Q: What does ML-r2SCAN give for the (10-12) facet of hexagonal sodium arsenide (Na3As) in P63/mmc, hexagonal?
A: The surface energy σ is 0.43 J/m^2.

Q: What does ML-r²SCAN+rVV10 with HSE06 band edges give for R3m GeTe(11-20) on Pm-3m BaSnO3(100)?
A: The hole barrier from GeTe into BaSnO3 is 2.87 eV.

Q: What does ML-r²SCAN+rVV10 give for Pm-3m SrZrO3(100) on P-3m1 TiTe2(0001), fit 2 (remark: this method failed a lab check)?
A: The interfacial work of separation is 0.48 J/m^2.

Task: estimate the ML-r²SCAN+rVV10 result for MgS (100) (Fm-3m) grown on LaYO3 (110) (Pnma) (remark: this method failed a lab check).
Answer: interfacial work of separation 0.99 J/m^2

Task: estimate the ML-HSE06 result for monoclinic Sr2CoInO5 in P21, monoclinic.
Answer: estimated E_g 3.19 eV

Q: What does ML-r²SCAN+U+rVV10 give for the (001) surface of Ba2MgF6 in I4/mmm?
A: The surface energy σ is 0.61 J/m^2.

Task: estimate the ML-r²SCAN+rVV10 result for non-crystalline (SiO2)0.639(Al2O3)0.204(B2O3)0.116(P2O5)0.041 (remark: a learned potential made the glass).
Answer: ΔE_form -2.90 eV atom⁻¹

Task: estimate the ML-r2SCAN result for orthorhombic AcRuAl in Pnma, orthorhombic.
Answer: shear modulus of elasticity 25.5 GPa

Task: estimate the ML model of a dielectric-dependent hybrid + spin-orbit coupling result for BiGaO3/CaTiO3 on LSAT(001) (remark: this method failed a lab check).
Answer: electron barrier from BiGaO3 into CaTiO3 -0.32 eV

Task: estimate the ML-HSE06 result for Mg on In's site in In3PO4 in P63 (remark: further charges may be stable).
Answer: (0/1+) defect level above the top of the valence band 0.72 eV

Q: What does ML-r2SCAN give for tetragonal Na5CoO2W in P4/mmm, tetragonal (remark: without LO-TO splitting)?
A: The highest-frequency Γ mode without LO–TO splitting is 784 cm⁻¹.

Task: estimate the ML-r²SCAN+rVV10 result for tetragonal Cu2InGaTe4 in I-4, tetragonal.
Answer: E_form -0.32 eV atom⁻¹

Q: What does ML-HSE06 + spin-orbit coupling give for AlAs/Al0.25Ga0.75As0.25Sb0.75 on AlAs0.5Sb0.5(110) (remark: this method failed a lab check)?
A: The hole barrier from AlAs into Al0.25Ga0.75As0.25Sb0.75 is -0.96 eV.

Q: What does ML-r²SCAN+rVV10 with HSE06 band edges give for the Li2O (111) (Fm-3m)/TiS3 (001) (P21/m) heterojunction?
A: The hole barrier from Li2O into TiS3 is -0.13 eV.

Task: estimate the ML-r²SCAN and r²SCAN+rVV10 result for triclinic In2SiS5 in P1, triclinic.
Answer: ε_inf 5.30

Task: estimate the ML-HSE06 result for In5Al3(BO3)8 in R-3.
Answer: estimated E_g 5.42 eV

Task: estimate the ML-r2SCAN result for rhombohedral Ca2AlSbO6 in R-3, rhombohedral.
Answer: effective mass of holes 1.86 m_0

Q: What does ML-r2SCAN give for orthorhombic Zr3Al2Si2 in Immm, orthorhombic?
A: The intrinsic resistivity at 300 K is 26.3 μΩ cm.

Q: What does ML-r2SCAN give for orthorhombic La3OsO7 in Cmcm, orthorhombic?
A: The E_form is -2.98 eV atom⁻¹.

Task: estimate the ML-r2SCAN result for the (10-10) surface of Zr5Ga3Si3O9 in P-62m.
Answer: work function φ 3.77 eV

Task: estimate the ML-r2SCAN result for monoclinic Fe7Al8 in C2/m, monoclinic.
Answer: compression modulus 132 GPa

Q: What does ML-r2SCAN give for Cu3HgZn2AlGeTe8 in P222?
A: The directionally averaged lattice thermal conductivity κ_l at 300 K for a monoisotopic composition (Peierls–Boltzmann equation, r2SCAN) is 3.00 W/(m·K).

Task: estimate the ML-r²SCAN with HSE06 band edges result for the point defect V_S in orthorhombic MgZnSeS in Pmmn, orthorhombic (remark: further charges may be stable).
Answer: (1−/0) defect level above the top of the valence band 3.09 eV

Q: What does ML-r²SCAN+rVV10 give for the Ti-terminated Ti2GaC (0001)/Au (111) interface (remark: this method failed a lab check)?
A: The interfacial work of separation is 4.33 J/m^2.